| Compound | Symmetry | Method | m_e* [m0] |
|---|---|---|---|
| La2ScAlSe6 | No. 14 | ML-r²SCAN | 1.17 |
| C6H14ClNO3Zn | No. 2 | ML-r2SCAN+rVV10 | 1.87 |
| NaBaYH6 | P3 | ML-r²SCAN | 0.92 |
| TlCr5S8 | No. 8 | ML-r²SCAN | 2.63 |
| C14H14N2O2S | No. 2 | ML-r2SCAN+rVV10 | 6.4 |
| Rb2NaTlI4 | P2/m | ML-r2SCAN+rVV10 | 0.53 |
| SbPO2Cl6 | No. 14 | ML-r2SCAN+rVV10 | 2.02 |
| Be18Al3CrO24 | No. 162 | ML-r2SCAN+U | 20.5 |
| Ra3Hf2Al3Sb3S2O25 | No. 1 | ML-r²SCAN | 0.62 |
| Be2Ag2SeS2 | No. 2 | ML-r2SCAN+rVV10, without spin-orbit coupling, over all directions | 0.31 |
| Ca3Ga2PN3 | No. 58 | ML-r2SCAN+rVV10 | 0.29 |
| CsBiCdBr6 | No. 149 | ML-r2SCAN+rVV10 | 1.24 |